## MgWO4 (010)/Ca (111) interface
ML-r2SCAN+rVV10 results
remark: this method failed a lab check
work of separation: 1.39 J/m²

## amorphous S29Ti26Te26Ge19 oxide
ML-r2SCAN+rVV10 results
remark: a learned potential made the glass
density: 4.09 g/cm³

## TiNbCS2 [P3m1], (0001) surface
ML-r2SCAN results
surface energy: 0.06 J/m2

## trigonal Lu3Ga5SiO14 [P3]
ML-r2SCAN results
electronic permittivity: 3.63

## film of BaZr on Al2O3
ML-r2SCAN results
remark: a learned potential made the glass; this method failed a lab check
effective work function: 3.26 eV

## monoclinic Sr7Zr(AcO3)6 [Pm], 300 K
ML-r2SCAN results
isotopically pure lattice thermal conductivity: 2.14 W/(m K)

## DyLuO3 [Pnma]
ML-r2SCAN+U results
bulk modulus: 165 GPa

## monoclinic Ca6PtAg3 [P21/m]
ML-r2SCAN results
predicted band gap: 0.00 eV

## InGaO3 (10-10)/Si (110) stack
ML-r2SCAN+rVV10 with HSE06 band edges results
valence offset (film less substrate): -2.74 eV

## P42/mnm TiO2(110) on F-43m CdTe(111)B, fit 2
ML-r2SCAN+rVV10 with HSE06 band edges results
valence offset (film less substrate): -2.73 eV

## amorphous Si19Ti14.3O66.7
ML-r2SCAN with HSE06's shift results
remark: a learned potential made the glass; this method failed a lab check
predicted Tauc gap: 4.62 eV

## La3ZnAl3 [C2/m]
ML-r2SCAN, quasi-harmonic to first order results
mean linear thermal expansion at 300 K by r2SCAN: 12.3 10⁻⁶/K

## junction between AgNbO3 and KTaO3, strained to LaGaO3 (001)
an ML model of a dielectric-dependent hybrid+SOC results
remark: this method failed a lab check
hole barrier from the first layer into the second: 1.09 eV

## Bi2Se3O10 (100)/WS2 (0001) stack
ML-r2SCAN+rVV10 with HSE06 band edges results
valence offset (film less substrate): -3.44 eV

## orthorhombic Sc6Ir5Al [Immm]
ML-r2SCAN results
bulk modulus: 158 GPa

## orthorhombic Sr3AlAs3 [Pnma], Ga-for-As substitution (Ga_As), under the most favorable growth conditions for the defect
ML-r2SCAN with HSE06 band edges results
remark: further charges may be stable
formation energy with Fermi level in mid gap: 1.47 eV